Approximate values: calculated results with some random noise added.

The value we adopt for the approximate HSE06 + SOC hole barrier from the first layer into the second of the ZnSe0.625S0.375/Zn0.6875Hg0.3125S interface on Hg0.3125Zn0.6875S(001) is about 0.31 eV.
The entry for Ge/Si0.96875Ge0.03125 on Ge(001) records the approximate HSE06 + SOC hole barrier from the first layer into the second as about 0.4 eV.
The hole barrier from the first layer into the second for the BiScO3/NaNb0.25Ta0.75O3 interface on KTaO3(001), according to approximate dielectric-dependent hybrid + SOC, is 0.9 eV.
The hole barrier from the first layer into the second obtained with approximate HSE06 + SOC for the Al0.3125Ga0.6875As0.9375Sb0.0625/Al0.875In0.125As interface on InP(001) is about 0.4 eV.
With exchange and correlation described by approximate HSE06 + SOC, the hole barrier from the first layer into the second for the GaSb0.875As0.125/ZnTe interface on GaSb(110) is 0.57 eV.
In approximate HSE06 + SOC, the hole barrier from the first layer into the second associated with the Cd0.875Zn0.125Te/MgTe interface on CdTe(001) is 0.93 eV.
